Properties predicted by machine learning for known or invented materials (not simulated directly)

crystal  functional  remark  Schottky barrier Φ_n [eV]
monolayer ZrNCl on Ag(110)  ML-r2SCAN+rVV10 with HSE06 band edges  this method failed a lab check  0.1
HfSiS–monolayer GaS interface  ML-r2SCAN+rVV10 with HSE06 band edges  this method failed a lab check  1.2
W(111)–monolayer SnS₂ interface  ML-r2SCAN+rVV10 with HSE06 band edges  this method failed a lab check  0.8
Pd(110)–monolayer MoSi₂N₄ interface  ML-r2SCAN+rVV10 with HSE06 band edges  this method failed a lab check  0.4
monolayer SnO on Co(10-10)  ML-r2SCAN+rVV10 with HSE06 band edges  this method failed a lab check  1.8
monolayer TiS3 on Pd(100)  ML-r2SCAN+rVV10 with HSE06 band edges  this method failed a lab check  0.3
TaS₂–monolayer SnSe interface  ML-r2SCAN+rVV10 with HSE06 band edges  this method failed a lab check  1.6
monolayer SnS2 on Cu(111)  ML-r2SCAN+rVV10 with HSE06 band edges  this method failed a lab check  0.3
Ni(111)–monolayer SnS₂ interface  ML-r2SCAN+rVV10 with HSE06 band edges  this method failed a lab check  0.3
TaN(100)–monolayer TiS₃ interface  ML-r2SCAN+rVV10 with HSE06 band edges  this method failed a lab check  0.0
Rh(111)–monolayer WSi₂N₄ interface  ML-r2SCAN+rVV10 with HSE06 band edges  this method failed a lab check  1.4
Cd(10-10)–monolayer SnSe₂ interface  ML-r2SCAN+rVV10 with HSE06 band edges  this method failed a lab check  0.0
monolayer BiOBr on NbS2  ML-r2SCAN+rVV10 with HSE06 band edges  this method failed a lab check  1.4
In(101)–monolayer PtTe₂ interface  ML-r2SCAN+rVV10 with HSE06 band edges  this method failed a lab check  0.6
IrTe₂–monolayer PdS₂ interface  ML-r2SCAN+rVV10 with HSE06 band edges  this method failed a lab check  0.9
W(110)–monolayer MoS₂ interface  ML-r2SCAN+rVV10 with HSE06 band edges  this method failed a lab check  0.8